According to ML-HSE06 + SOC, the GaAs1−xPx (x = 0.3125)/AlAs1−xPx (x = 0.125) heterojunction on InAs(001) (remark: this method failed a lab check) has a hole barrier from the first layer into the second layer of 0.51 eV.
According to ML-HSE06 + SOC, Zn0.25Cd0.75Te/CdTe on Cd0.5625Mg0.4375Te(001) (remark: this method failed a lab check) has a hole barrier from the first layer into the second layer of 0.03 eV.